Estimates, from a fitted model

For each compound: ML-estimated highest phonon frequency [wavenumbers]; ML-estimated bulk modulus K [GPa]; ML-estimated formation enthalpy [eV/atom]; ML-estimated average atomic volume [Å³ per atom]
ZnNb4S11 470 73 -1.0 20.3
tetragonal BiNaOSe [P4/nmm, #129] 450 51 -1.1 20.5
Cl₁₃Cs₆Cu₇Te₆ 260 20 -1.1 29.6
BaMg₂N₁₄Si₉ 1100 180 -1.3 11.27
LuMg₄ 270 43 -0.05 24.4
Na2Co0.4Mn0.6Mo2O8 920 59 -2.1 14.20
Tl9CeS6 270 25 -0.64 28.1
Cl₄Tl₂Zn 260 17 -1.2 29.1